Machine-learning estimates for known or invented materials (not simulated directly):

With ML-DD-RSH-CAM, we obtain for a cadmium-on-sulfur antisite (Cd_S) in CdMgS2 [P-4m2] (remark: further charges may be stable) a transition level above valence band (0/-1) of 3.9 eV.

With ML-r²SCAN+rVV10, we obtain for amorphous P66Te34 oxide (remark: a learned potential made the glass) a Young's modulus of 53 GPa.

Calculations on dilute-limit Ni incorporation in Al (aluminum) with ML-DFT-r2SCAN yield a heat of solution from its element of -0.9 eV.

Calculations on Ca6In5N [P4/mmm] with ML-DFT-HSE06 yield a predicted band gap of 0.0 eV.

Calculations on MgAl2O4(110) [Fd-3m] deposited on LaAlO3(110) [Pm-3m] with ML-r²SCAN+rVV10 with HSE06 band edges yield a valence offset (film less substrate) of -0.4 eV.

With ML-DFT-r2SCAN, we obtain for a neutral potassium-site vacancy (V_K) in GeHfK2O5 [P4/nmm] (K-rich chemical potentials) a formation energy of 4.4 eV.

Calculations on Cl_i diffusion in ClSb3Sr5 [I4/mcm] (ion charge: -1, path: the easiest) with ML-HSE06 on a learned potential's paths yield a migration barrier of 0.6 eV.

Calculations on Ca3O12S2Se2Zn [C2/c] with ML-DFT-r2SCAN yield a static dielectric constant of 9.

With ML-DFT-r2SCAN, we obtain for amorphous Sb12B38Se50 (remark: a learned potential made the glass) a static dielectric constant of 11.

With ML-DFT-r2SCAN, we obtain for amorphous 64.9HfO2·18.2Nb2O5·16.9Bi2O3 (remark: a learned potential made the glass) a static dielectric constant of 23.

Calculations on As2GeLa4S [P2/m] with ML-r²SCAN+rVV10 yield a formation energy of -1.8 eV/atom.

Calculations on CaBiMoS4 [P4/nnc] with ML-DFT-r2SCAN yield a formation energy of -1.0 eV/atom.

Calculations on amorphous 45SnO2·33SiO2·22SrO with ML-r²SCAN with HSE06's shift (remark: a learned potential made the glass; this method failed a lab check) yield a predicted Tauc gap of 3.6 eV.

With ML-r²SCAN+U, we obtain for InYbO3 [R-3] a hole mass of 5 m_e.

Calculations on copper on the antimony site (Cu_Sb) in O7SbSc3 [C2221] with ML-DD-RSH-CAM (remark: further charges may be stable) yield a transition level above valence band (+1/0) of 1.1 eV.

Calculations on Sb(0001) bonded to TiO2(100) (rutile structure) with ML-r²SCAN+rVV10 (remark: this method failed a lab check) yield a work of separation of 0.3 J/m².

With ML-r²SCAN+rVV10, we obtain for a-Ge7Si6Te58Se29 (remark: a learned potential made the glass) a density of 5.0 g/cm³.

With ML-r²SCAN with hybrid band edges, we obtain for amorphous Zr0.6P0.4O2.2 on GaN (remark: a learned potential made the glass; this method failed a lab check) an electron barrier of 2.5 eV.

Calculations on C12Fe3Sc6Si3Zr5 [Immm] with ML-DFT-r2SCAN yield a predicted band gap of 0.0 eV.

With ML-HSE06 + spin-orbit coupling, we obtain for CdSe/Cd0.8125Mg0.1875Se on CdS(001) (remark: this method failed a lab check) an electron barrier from the first layer into the second of 0.2 eV.

Calculations on hydrogen in an interstitial position (H_i) in Bi2O12S3 [P21/c] with an ML model of the study of a defect (r²SCAN, against HSE06's band edges) (remark: further charges may be stable) yield a defect's formation energy in mid-gap, under the growth that favours it of 0.7 eV.

With ML-DFT-r2SCAN, we obtain for a (02-21)-oriented AuN12V11 surface [R32] a work function of 4.1 eV.

With ML-DFT-r2SCAN, we obtain for amorphous 59P2O5·24La2O3·17B2O3 (remark: a learned potential made the glass) a static dielectric constant of 8.

With ML-DFT-HSE06, we obtain for HgK2Se2SnTe2 [Fmm2] a predicted band gap of 1.5 eV.

Calculations on IrLuO18SrTa8 [P422] with ML-DFT-r2SCAN yield a formation energy of -2.9 eV/atom.

With ML-DFT-r2SCAN, we obtain for a pair of Hf_Au and Au_Hf antisite defects in AuHf [P4/mmm] (charge: 0) an energy to exchange two nearby atoms of 2.0 eV.

Calculations on platinum on the molybdenum site (Pt_Mo) in MoSe2 (molybdenum diselenide) [R3m] with ML-DFT-HSE06 (remark: further charges may be stable) yield a transition level above valence band (+1/0) of 0.1 eV.

With ML-r²SCAN with HSE06 band edges, we obtain for a Nb3Ga contact on GaAs(001) (remark: this method failed a lab check) an electron barrier of 0.6 eV.

With ML-DFT-r2SCAN, we obtain for BaBi4Ca3O14 [Pmn21] a formation energy of -1.8 eV/atom.

With ML-DFT-r2SCAN, we obtain for a Pd contact on BP(110) an interface energy of -0.4 J/m².

With ML-DFT-r2SCAN, we obtain for a-Si13Sb6Te12Se69 (remark: a learned potential made the glass) a static dielectric constant of 11.

With ML-DFT-HSE06, we obtain for GaVO4 (gallium vanadate) [P63mc] a predicted band gap of 5.3 eV.